ML estimates for known or invented materials (not calculations).

We ran ML-r2SCAN meta-GGA on Zr3ScNi4Rh8 in P4/mmm and found that its ε2^inter(5 eV) is 10.3.
When intermetallic TiFe3Nb3 in P-1 is calculated with ML-r2SCAN meta-GGA, the ε2^inter(5 eV) is 12.1.
We ran ML-r2SCAN meta-GGA on intermetallic Mo3RhBi3 in Cmcm and found that its ε2^inter(5 eV) is 10.2.
We ran ML-r2SCAN meta-GGA on titanium iridium nitride (Ti2IrN) in Cmcm and found that its ε2^inter(5 eV) is 10.8.
We ran ML-r2SCAN meta-GGA on Ba2PdPt3Sn4 in P-4m2 and found that its ε2^inter(5 eV) is 6.84.
We ran ML-r2SCAN meta-GGA on intermetallic BaCo6Ga12 in R-3m and found that its ε2^inter(5 eV) is 11.2.
We ran ML-r2SCAN meta-GGA on MgNi2As2 in I4/mmm and found that its ε2^inter(5 eV) is 8.44.
When Y3Ni4Ge4 in Immm is calculated with ML-r2SCAN meta-GGA, the ε2^inter(5 eV) is 9.0.
We ran ML-r2SCAN meta-GGA on Y2PdAu in Pmc21 and found that its ε2^inter(5 eV) is 6.19.
When Zn12La2Ca6SrBa3 in R3m is calculated with ML-r2SCAN meta-GGA, the ε2^inter(5 eV) is 4.13.
We ran ML-r2SCAN meta-GGA on SrIn4Zn5 in P4/mmm and found that its ε2^inter(5 eV) is 2.48.
When intermetallic Ir3Pd2Zn in P4/mmm is calculated with ML-r2SCAN meta-GGA, the ε2^inter(5 eV) is 5.30.
We ran ML-r2SCAN meta-GGA on Ti4TaRh5 in P4/mmm and found that its ε2^inter(5 eV) is 13.0.
We ran ML-r2SCAN meta-GGA on Sr2RhCu3Ge4 in P-4m2 and found that its ε2^inter(5 eV) is 7.28.
When intermetallic Ca3Ni3Ga in Cmcm is calculated with ML-r2SCAN meta-GGA, the ε2^inter(5 eV) is 3.52.
When intermetallic Co3Zn2Ga2 in R-3m is calculated with ML-r2SCAN meta-GGA, the ε2^inter(5 eV) is 10.1.
When intermetallic Mg3Pd4Sm in I4/mmm is calculated with ML-r2SCAN meta-GGA, the ε2^inter(5 eV) is 5.45.
When intermetallic RhPd22 in Fd-3m is calculated with ML-r2SCAN meta-GGA, the ε2^inter(5 eV) is 4.88.
We ran ML-r2SCAN meta-GGA on intermetallic Sc5CoPd2 in I4mm and found that its ε2^inter(5 eV) is 8.19.
We ran ML-r2SCAN meta-GGA on intermetallic Mg2Zn4Ga3Sn in P-4m2 and found that its ε2^inter(5 eV) is 2.97.
We ran ML-r2SCAN meta-GGA on intermetallic TaGa9 in P4/mmm and found that its ε2^inter(5 eV) is 6.07.
We ran ML-r2SCAN meta-GGA on intermetallic Sc4YRh2Zn in R-3m and found that its ε2^inter(5 eV) is 8.8.
When calcium silver germanide (Ca2AgGe4) in Amm2 is calculated with ML-r2SCAN meta-GGA, the ε2^inter(5 eV) is 6.68.
When barium lanthanum iridium oxide (Ba2LaIrO6) in Fm-3m is calculated with ML-r2SCAN meta-GGA, the ε2^inter(5 eV) is 2.98.